Q: What does ML-r²SCAN+rVV10 give for amorphous B-Si-O (cation ratio B:Si = 80:20) (remark: a learned potential made the glass)?
A: The formation energy is -2.63 eV atom⁻¹.